Surrogate-model predictions

ML-r2SCAN gives diffusion of interstitial Co in rutile TiO$_{2}$ (q=+1) a migration barrier of 0.82 eV. ML-predicted r2SCAN predicts that diffusion of interstitial Zr in orthorhombic YF$_{3}$ (q=+2) has a migration barrier of 1.87 eV. ML-estimated r2SCAN gives migration of the As$_{\mathrm{N}}$–V$_{\mathrm{N}}$ pair in wurtzite AlN (q=-1) a migration barrier of 4.91 eV. ML-r2SCAN gives diffusion of interstitial W in tetragonal SnO (q=+2) a migration barrier of 1.07 eV. estimated r2SCAN predicts that diffusion of interstitial S in zinc-blende AlAs (q=+2) has a migration barrier of 1.33 eV. estimated r2SCAN predicts that migration of the S$_{\mathrm{O}}$–V$_{\mathrm{O}}$ pair in bixbyite Y$_{2}$O$_{3}$ (q=0) has a migration barrier of 2.8 eV. estimated r2SCAN predicts that diffusion of interstitial Fe in wurtzite ZnO (q=+3) has a migration barrier of 0.82 eV. ML-estimated r2SCAN predicts that migration of the Cr$_{\mathrm{Co}}$–V$_{\mathrm{Co}}$ pair in hcp Co has a migration barrier of 0.77 eV. ML-HSE06 predicts that diffusion of interstitial Ta in zinc-blende ZnS (q=+5) has a migration barrier of 2.12 eV. ML-predicted r2SCAN gives migration of the Sn$_{\mathrm{Si}}$–V$_{\mathrm{Si}}$ pair in 4H-SiC (q=-1) a migration barrier of 3.79 eV. ML-r2SCAN predicts that Zn migration by the vacancy mechanism in CoSi2 in Fm-3m (fluorite-type, on Si's site, paired with a vacancy of Si) has a migration barrier of 1.79 eV. surrogate r2SCAN gives diffusion of interstitial Ni in polar orthorhombic HfO$_{2}$ (q=+3) a migration barrier of 2.71 eV. estimated r2SCAN gives migration of the O$_{\mathrm{Si}}$–V$_{\mathrm{Si}}$ pair in C54 TiSi$_{2}$ a migration barrier of 1.2 eV. ML-predicted HSE06 gives Co migration by the interstitial mechanism in Cu2O in Pn-3m (cuprite, charge +3) a migration barrier of 0.87 eV. ML-r2SCAN predicts that migration of the Ta$_{\mathrm{Al}}$–V$_{\mathrm{Al}}$ pair in θ-Al$_{2}$O$_{3}$ (q=-2) has a migration barrier of 2.73 eV. ML-predicted HSE06 gives diffusion of interstitial W in ordered zinc-blende In$_{0.5}$Ga$_{0.5}$As (q=0) a migration barrier of 0.88 eV. ML-estimated r2SCAN gives diffusion of interstitial Co in ordered zinc-blende Si$_{0.5}$Ge$_{0.5}$ (q=+3) a migration barrier of 1 eV. estimated HSE06 gives diffusion of interstitial B in diamond-cubic Si (q=0) a migration barrier of 0.79 eV. ML-predicted HSE06 gives C migration by the vacancy mechanism in ZnTe in F-43m (zinc-blende, on Te's site, paired with a vacancy of Te, charge 0) a migration barrier of 1.96 eV. estimated r2SCAN predicts that Sb migration by the vacancy mechanism in NiSi2 in Fm-3m (fluorite-type, on Ni's site, paired with a vacancy of Ni) has a migration barrier of 3.41 eV. ML-r2SCAN predicts that Ti migration by the interstitial mechanism in ZnSe in F-43m (zinc-blende, charge +4) has a migration barrier of 1.72 eV. surrogate r2SCAN gives diffusion of interstitial F in fcc Au a migration barrier of 0.41 eV. estimated r2SCAN predicts that diffusion of interstitial Ca in tetragonal ZrO$_{2}$ (q=+2) has a migration barrier of 2.1 eV. ML-r2SCAN predicts that diffusion of interstitial Ca in bixbyite Sc$_{2}$O$_{3}$ (q=+2) has a migration barrier of 1.84 eV. surrogate HSE06 predicts that diffusion of interstitial Cr in ordered ferroelectric Hf$_{0.5}$Zr$_{0.5}$O$_{2}$ (q=+6) has a migration barrier of 2.41 eV. surrogate r2SCAN gives diffusion of interstitial Sb in zinc-blende GaP (q=+3) a migration barrier of 1.49 eV. surrogate HSE06 gives diffusion of interstitial S in hexagonal La$_{2}$O$_{3}$ (q=0) a migration barrier of 0.97 eV. ML-predicted HSE06 gives Ni migration by the interstitial mechanism in InP in F-43m (zinc-blende, charge 0) a migration barrier of 0.72 eV. ML-estimated HSE06 predicts that diffusion of interstitial Pt in fluorite-type CaF$_{2}$ (q=+2) has a migration barrier of 2.02 eV. ML-estimated r2SCAN predicts that diffusion of interstitial I in zinc-blende GaAs (q=+1) has a migration barrier of 1.15 eV. ML-predicted r2SCAN gives diffusion of interstitial Ta in bixbyite In$_{2}$O$_{3}$ (q=+2) a migration barrier of 1.74 eV. ML-estimated r2SCAN gives migration of the Ta$_{\mathrm{Y}}$–V$_{\mathrm{Y}}$ pair in rhombohedral YOF (q=-2) a migration barrier of 3.35 eV.